Neural-network predictions for real and hypothetical materials (not simulated directly).

Crystal & Symmetry & Case & Functional & Remark & Result \\
\hline
a-Zr–Hf–O (32.67 at.% Zr, 0.67 at.% Hf and 66.67 at.% O) & - & - & ML-r2SCAN+rVV10 & a learned potential made the glass & formation energy per atom -3.66 eV per atom \\
monolayer MoSSe (Se side down) supported on Au(111) & - & - & ML-r2SCAN+rVV10 & - & unrelaxed work of adhesion 0.63 J/m2 \\
SrVS3 & P2/c & - & ML-HSE06 hybrid DFT & - & estimated energy band gap 1.54 eV \\
Mg2AlIn3Se4S4 & R-3m & - & ML-r2SCAN+rVV10 & - & estimated energy band gap 1.38 eV \\
FePtCu5 & P-31m, no. 162 & - & ML-r2SCAN meta-GGA & - & estimated energy band gap 0.00 eV \\
NiMnFeF6 (10-10) surface & P321, no. 150 & from the bulk band edges & ML-r2SCAN+U & - & E_vac − E_VBM 5.82 eV \\
Pu4Sn3 & I-43d, no. 220 & - & ML-r2SCAN meta-GGA & - & bulk modulus K 53 GPa \\
SrCa3O6 & C2/m, no. 12 & - & ML-r2SCAN+U & - & estimated energy band gap 3.61 eV \\
a-La–Ba–O (38.4 at.% La, 2 at.% Ba and 59.6 at.% O) & - & - & ML-r2SCAN meta-GGA & a learned potential made the glass & static dielectric constant 25.6 \\
MnPoH4 & C2/c & - & ML-HSE06 hybrid DFT & - & estimated energy band gap 2.02 eV \\
CsAsCl4 & Pbcm, no. 57 & - & ML-HSEsol & - & estimated energy band gap 4.40 eV \\
Nb4V2Pd3S18 & P-6, no. 174 & - & ML-DFT (PBEsol) & - & intrinsic resistivity at 300 K 111 uOhm cm \\